Estimates, from a fitted model

For each compound: ML-estimated Debye characteristic temperature [kelvins]; ML-estimated formation enthalpy [eV atom⁻¹]
Cu1 Li2 Sb1: 340 -0.49
cubic Fe2 Nb1 Sn1 (Fm3̄m): 370 -0.14
Ca4 O19 Sb6: 440 -2.2
SrCrFeAs2: 250 -0.63
Ce0.94Pr0.06Bi2Ni0.8: 180 -0.66
Cu1 Si2: 480 0.00
Ba1 Bi1 Pt1: 150 -0.9
Ba1 Ga1 Rh2: 210 -0.54
GaBMo: 560 -0.36
GdNi₀.₇Mn₀.₃Sn₄: 240 -0.45
Bi1 Er1 Ir1: 200 -0.75
Si1 Ti2: 590 -0.72
Al2 Fe3 H24 Rb12: 230 -0.27
hexagonal As1 Ba1 Cr1 (P6̄m2): 220 -0.78
Pr1 S1 Sb1: 270 -1.7
Bi4 La2 Zn3: 180 -0.56
Ru3 Sn5 Sr2: 240 -0.41
AlGe0.1N0.9Sn: 380 -0.62
Ba3 Cu6 P7 Pr1: 310 -0.79
orthorhombic Al2 Ni1 S4 (Pnma): 370 -1.1
Dy1 Ga3 S2: 290 -1.1
As1 B2 Fe2: 520 -0.25
RbAgLa2S4 (Cmcm): 230 -1.9
Gd3ClO4: 330 -3.6